ML-r2SCAN+rVV10 predicts that hexagonal MnTe(11$\bar{2}$0) on top of cubic ZrO$_2$(111) (remark: this method failed a lab check) has an interfacial work of separation of 0.5 J/m².
ML-r2SCAN+rVV10 predicts that cubic HfN(100) on top of tetragonal CdF$_2$(100) (remark: this method failed a lab check) has an interfacial work of separation of 2.7 J/m².
ML-r2SCAN+rVV10 gives P63/mmc Ti2AlC(0001) on P-4m2 AlInAs2(100) [zincblende (110)] (remark: this method failed a lab check) an interfacial work of separation of 3.0 J/m².
ML-r2SCAN+rVV10 gives I-42d AgGaS2(101) on Pm-3m ScF3(110) (remark: this method failed a lab check) an interfacial work of separation of 0.6 J/m².
ML-r2SCAN+rVV10 gives monoclinic TaAs$_2$(20$\bar{1}$) on top of hexagonal NbB$_2$(10$\bar{1}$1) (remark: this method failed a lab check) an interfacial work of separation of 2.1 J/m².
ML-r2SCAN+rVV10 gives orthorhombic BaCO$_3$(101) on top of CsCl-type TbZn(110) (remark: this method failed a lab check) an interfacial work of separation of 1.0 J/m².
ML-r2SCAN+rVV10 gives hexagonal WS$_2$(0001) on top of orthorhombic AlInN$_2$(100) [wurtzite (11-20)] (remark: this method failed a lab check) an interfacial work of separation of 0.4 J/m².
ML-r2SCAN+rVV10 gives Fm-3m Mg2Sn(111) on P-4m2 Ga2AsP(100) [zincblende (110)] (remark: this method failed a lab check) an interfacial work of separation of 0.8 J/m².
ML-r2SCAN+rVV10 predicts that rhombohedral AgScO$_2$(01$\bar{1}$2) on top of tetragonal Hg$_2$GeSe$_4$(001) (remark: this method failed a lab check) has an interfacial work of separation of 0.5 J/m².
ML-r2SCAN+rVV10 predicts that tetragonal FePt(100) on top of cubic Y$_3$Al$_5$O$_{12}$(110) (remark: this method failed a lab check) has an interfacial work of separation of 2.2 J/m².
ML-r2SCAN+rVV10 predicts that cubic BaO(100) on top of cubic GeTe(110), lattice match 2 (remark: this method failed a lab check) has an interfacial work of separation of 0.5 J/m².
ML-r2SCAN+rVV10 gives cubic ZnSe(111)A on top of hexagonal WSe$_2$(0001) (remark: this method failed a lab check) an interfacial work of separation of 0.4 J/m².
ML-r2SCAN+rVV10 gives hexagonal ZnO(10$\bar{1}$0) on top of cubic ZnSe(100) (remark: this method failed a lab check) an interfacial work of separation of 1.2 J/m².
ML-r2SCAN+rVV10 gives Fm-3m Pt(100) on P63mc CdS(10-10) (remark: this method failed a lab check) an interfacial work of separation of 2.0 J/m².
ML-r2SCAN+rVV10 predicts that AlB2-type YSi$_2$(10$\bar{1}$0) on top of hexagonal WC(10$\bar{1}$0) (remark: this method failed a lab check) has an interfacial work of separation of 3.2 J/m².
ML-r2SCAN+rVV10 gives monoclinic ZrSe$_3$(001) on top of cubic AlAs(110) (remark: this method failed a lab check) an interfacial work of separation of 0.3 J/m².
ML-r2SCAN+rVV10 gives rhombohedral SrNiF$_6$(11$\bar{2}$0) on top of rhombohedral AgInO$_2$(01$\bar{1}$2) (remark: this method failed a lab check) an interfacial work of separation of 0.9 J/m².
ML-r2SCAN+rVV10 gives cubic BeS(110) on top of cubic Co$_2$MnSi(110), lattice match 2 (remark: this method failed a lab check) an interfacial work of separation of 1.3 J/m².
ML-r2SCAN+rVV10 predicts that P63/mmc Zn(0001) on P21/c LaTaO4(001) (remark: this method failed a lab check) has an interfacial work of separation of 0.7 J/m².
ML-r2SCAN+rVV10 predicts that rhombohedral InF$_3$(0001) on top of β-Mo$_2$N(100) (remark: this method failed a lab check) has an interfacial work of separation of 1.7 J/m².
ML-r2SCAN+rVV10 predicts that hexagonal NiAs(10$\bar{1}$0) on top of tetragonal Cu$_2$HgSiTe$_4$(001) (remark: this method failed a lab check) has an interfacial work of separation of 0.6 J/m².
ML-r2SCAN+rVV10 gives I-42d AgGaTe2(103) on Fm-3m NaBr(100) (remark: this method failed a lab check) an interfacial work of separation of 0.2 J/m².
ML-r2SCAN+rVV10 gives cubic NaCl(100) on top of palmierite-type Ba$_3$V$_2$O$_8$(0001) (remark: this method failed a lab check) an interfacial work of separation of 0.4 J/m².
ML-r2SCAN+rVV10 gives P6/mmm SrAg5(0001) on P4/nmm PbClF(001) (remark: this method failed a lab check) an interfacial work of separation of 0.6 J/m².
ML-r2SCAN+rVV10 predicts that MAX-phase Zr$_2$InN(0001) on top of hexagonal WSe$_2$(0001) (remark: this method failed a lab check) has an interfacial work of separation of 1.6 J/m².
ML-r2SCAN+rVV10 gives cubic SrN$_2$O$_6$(110) on top of cubic InP(111)B (remark: this method failed a lab check) an interfacial work of separation of 0.4 J/m².
ML-r2SCAN+rVV10 gives F-43m InP(100) on Pnma Ca2Si(100) (remark: this method failed a lab check) an interfacial work of separation of 1.8 J/m².
ML-r2SCAN+rVV10 predicts that Pm-3m ScF3(110) on Pm-3m Ca3BiN(100) (remark: this method failed a lab check) has an interfacial work of separation of 1.5 J/m².
ML-r2SCAN+rVV10 gives hexagonal ScTe(10$\bar{1}$1) on top of monoclinic Bi$_2$Se$_3$O$_{10}$(100) (remark: this method failed a lab check) an interfacial work of separation of 3.1 J/m².
ML-r2SCAN+rVV10 predicts that tetragonal GeO$_2$(101) on top of tetragonal SnO$_2$(110) (remark: this method failed a lab check) has an interfacial work of separation of 1.5 J/m².
ML-r2SCAN+rVV10 predicts that zinc-blende BeTe(110) on top of cuprite Cu$_2$O(110) (remark: this method failed a lab check) has an interfacial work of separation of 1.1 J/m².
ML-r2SCAN+rVV10 predicts that orthorhombic ScAlN$_2$(110) [wurtzite (10-10)] on top of orthorhombic MoO$_3$(100) (remark: this method failed a lab check) has an interfacial work of separation of 1.0 J/m².